tetragonal SrRh$_{2}$Sn$_{2}$ (I4/mmm, tetragonal), pair of Sn_Rh and Rh_Sn antisite defects, charge: 0 / ML-r²SCAN / formation energy of a close antisite pair 3.0 eV